{"formula": "amorphous 38.6Y2O3–42.5HfO2–18.9Al2O3 (mol%)", "xc": "ML-r²SCAN+rVV10", "remark": "a learned potential made the glass", "volumetric mass density [g cm⁻³]": 6.06}